Q: What does ML-r2SCAN+rVV10 shifted to the HSE06 gap give for C6H3Bi3F9K3 in P-1?
A: The onset of direct absorption at 1 per μm is 4.39 eV.